# Surrogate-model predictions for possibly hypothetical materials

With ML-DFT (r2SCAN), we obtain for orthorhombic Zr4InN2 (001) (space group Cmcm) a tensile surface stress averaged over directions of 1.8 N/m.